Approximate values from a learned model for real and hypothetical materials.

Formula	Symmetry	Case	Functional	Remark	Result
CaF2	Pnma	Li on Ca's site	ML-r2SCAN with HSE06 band edges	further charges may be stable	transition level above valence band (0/-1) 2.31 eV
Li2MgGeSe4	Pmn21	-	ML-r2SCAN+rVV10	-	predicted band gap 2.28 eV
InSe3	P1	-	ML-r2SCAN+D4	-	mean lattice thermal conductivity with one isotope of each element at 300 K by the Boltzmann equation in r2SCAN 1.11 W/(m K)
junction between InxAl1−xAs (x = 0.125) and InxAl1−xAs (x = 0.4375), coherently strained to (001)-oriented GaAs	-	-	ML-HSE06 with spin–orbit coupling	this method failed a lab check	electron barrier from the first layer into the second 0.02 eV
half-Heusler TaRuSb(110)/rhombohedral IrF3(10-14)	-	-	ML-r2SCAN+rVV10	this method failed a lab check	work of separation 3.41 J/m²
Cr2MnAuN(112)	P4/mmm	-	ML-r2SCAN meta-GGA	-	work function 4.30 eV
WRh3 on an AlAs(110) substrate	-	-	ML-r2SCAN meta-GGA	-	interface energy 0.69 J/m²
Cr2Ni	Cmme	-	ML-r2SCAN meta-GGA	-	energy of formation 0.09 eV/atom
Mo2C on an InGaAs2(001) substrate	-	-	ML-r2SCAN with HSE06 band edges	this method failed a lab check	electron barrier -0.11 eV
amorphous C37Si48B11O4 at 2.272 g/cm³	-	-	ML-r2SCAN+rVV10	a learned potential made the glass	Young's modulus 157 GPa
In3Ge3H2Cl11	Cm	-	ML-DD-RSH-CAM with spin-orbit coupling	-	predicted band gap 4.15 eV
Sc2CdO4	Cmce	(001) surface	ML-r2SCAN meta-GGA	-	ionization energy 5.98 eV
In0.82Ti0.1Si0.08 metallic glass	-	-	ML-r2SCAN meta-GGA	a learned potential made the glass	static dielectric constant 22.4
K2PuSbTe4(201)	P-4	-	ML-r2SCAN+rVV10	-	surface energy 0.37 J/m2
zinc-blende ZnTe	-	point defect Cr_{Zn}, at the defect's most favorable μ limit	ML-r2SCAN+rVV10 with HSE06 band edges	further charges may be stable	formation energy with Fermi level in mid gap 0.84 eV
orthorhombic Ni2Si(001)/full-Heusler Co2FeGa(110)	-	-	ML-r2SCAN+rVV10	this method failed a lab check	work of separation 4.02 J/m²
calcium boride (CaB6)	Pm-3m	(111) slab	ML-r2SCAN meta-GGA	-	adsorption energy of N by r2SCAN -0.95 eV
amorphous silicon aluminum oxynitride (Al/(Si+Al) = 0.18, N/(N+O) = 0.3)	-	-	ML-r2SCAN meta-GGA	a learned potential made the glass	formation energy -2.29 eV/atom
W4NH2	Pbam	-	ML-r2SCAN meta-GGA	-	shear modulus 174 GPa
Pnma P2O5(100) on P42/nmc ZrO2(001)	-	-	ML-r2SCAN+rVV10 with HSE06 band edges	-	valence offset (film less substrate) -2.56 eV
blue vitriol (CuSO4·5H2O)	-	-	ML-r2SCAN+U and HSE06	-	static permittivity 5.19
CsBa2AmZrAlS7	Cmc21	-	ML-r2SCAN+rVV10	-	plasma frequency 0.47 eV
Lu3AuB	Pm-3m	-	ML-r2SCAN meta-GGA	-	energy of formation -0.50 eV/atom
NaMgSb(0001)	P63/mmc	-	ML-r2SCAN+rVV10	-	surface energy 0.40 J/m2
amorphous Zr66Al14La12Si8 oxide	-	-	ML-r2SCAN meta-GGA	a learned potential made the glass	static dielectric constant 20.2
Sr2AgAl	R3m	-	ML-r2SCAN+rVV10	-	energy of formation -0.19 eV/atom
zirconium(IV) silicate (ZrSiO4)	I41/a	point defect Ce_{Zr}	ML-r2SCAN with HSE06 band edges	further charges may be stable	transition level above valence band (0/-1) 3.55 eV
PdCu3Bi4	Pmm2	-	ML-r2SCAN meta-GGA	-	plasma frequency 5.85 eV
Rb2ZnGe2S6	Cc	-	ML-r2SCAN meta-GGA	-	electronic permittivity 4.07
a-Sc0.53Si0.47O1.735	-	-	an ML model of a learned potential	-	density 3.03 g/cm³
NbSb	P4/nmm	-	ML-r2SCAN meta-GGA	-	shear modulus 42.2 GPa
junction between NaNbO3 and BaxSr1−xTiO3 (x = 0.5), coherently strained to (001)-oriented KNbO3	-	-	an ML model of a dielectric-dependent hybrid with spin–orbit coupling	this method failed a lab check	hole barrier from the first layer into the second -0.18 eV